Surrogate-model predictions (not first-principles results)

We ran ML-r2SCAN+rVV10 on the Sn (100)/1L-BiOCl junction and found that its W_ad (unrelaxed) is 0.27 J m-2.

We ran ML-r2SCAN on Ti6Ni16As7 [Fm-3m, no. 225] and found that its bulk resistivity at room temperature is 120 micro-ohm cm.